Surrogate-model predictions for real and hypothetical materials (not first-principles results):

With ML-r2SCAN with spin–orbit coupling, we obtain for SrCa(CO3)2 (space group P1) an energy separation of the spin-split valence bands of 0.00 meV.